Machine-learning estimates, not calculations

We ran ML-estimated r2SCAN+rVV10 on I4/mmm MoSi2(001) on Pnnm InS(010) (remark: this method failed a lab check: work of separation) and found that its work of separation is 1.53 J/m². We ran ML-estimated r2SCAN+rVV10 on Fm-3m KBr(100) on Fm-3m Cs2ZrCl6(100) and found that its work of separation is 0.16 J/m². When cubic Cr3Si (111) on top of cubic BP (111)A is calculated with ML-estimated r2SCAN+rVV10 (remark: this method failed a lab check: work of separation), the work of separation is 4.17 J/m². We ran ML-estimated r2SCAN+rVV10 on cubic FeNi3 (110) on top of cubic Lu2Sn2O7 (110) (remark: this method failed a lab check: work of separation) and found that its work of separation is 2.04 J/m².